Machine-learning estimates, not calculations

Si, H_Si with a neighbouring V_Si, q = +1, diamond-cubic by ML-estimated r2SCAN => long-range migration barrier 1.63 eV
ZnTe in F-43m, Br in interstitial configuration [+1], zinc-blende by ML-HSE06 => activation energy for migration 0.65 eV
SiO2 in P3221, interstitially diffusing Cr with charge +3, α-quartz by estimated HSE06 => kinetic barrier to long-range diffusion 0.46 eV
rock-salt ZrN, S_Zr + V_Zr complex by ML-estimated r2SCAN => diffusion barrier 3.16 eV
WSe2 in P63/mmc, Cr atom at an interstitial site with charge +1, bulk 2H by ML-predicted HSE06 => rate-limiting migration barrier 1.03 eV
HfO2 in Pca21, vacancy-assisted P on O sites (with V_O), q = +1, polar orthorhombic by ML-predicted r2SCAN => migration enthalpy 1.67 eV
bixbyite Sc2O3, -3 state of substitutional Y on the Sc sublattice diffusing with a Sc vacancy by ML-estimated r2SCAN => migration barrier 2.73 eV
Y2O3 in Ia-3, O-site Se with an adjacent O vacancy in the -2 charge state, bixbyite by ML-predicted r2SCAN => migration barrier 3.17 eV
ZnSe, interstitial Ti atoms carrying total charge +1, zinc-blende by surrogate HSE06 => kinetic barrier to long-range diffusion 1.34 eV
Au in Fm-3m, vacancy-mediated Lu diffusion, fcc, on Au's site, paired with a vacancy of Au by surrogate r2SCAN => migration energy 1.18 eV
TiO2, substitutional Ca on the Ti sublattice diffusing with a Ti vacancy [-6], anatase by ML-estimated r2SCAN => energy barrier for diffusion (excluding formation) 2.29 eV
C, Be interstitial with charge +2, diamond-cubic by estimated HSE06 => migration barrier 1.38 eV
ZnO in P63mc, vacancy-assisted Se on O sites (with V_O) with charge 0, wurtzite by ML-r2SCAN => hopping barrier for long-range diffusion 2.76 eV
InP in F-43m, diffusing Pd interstitials in the +1 charge state, zinc-blende by surrogate HSE06 => migration energy 0.47 eV
SnO in P4/nmm, interstitial Fe diffusion, tetragonal, charge +3 by surrogate r2SCAN => migration barrier 0.72 eV
WS2, As(i)(+3), bulk 2H by ML-predicted HSE06 => activation energy for migration 1.45 eV